* Bi4GeTe7 (P-3m1), neutral Ge vacancy, Ge-rich: ML-r²SCAN+rVV10 formation energy E_f 0.60 eV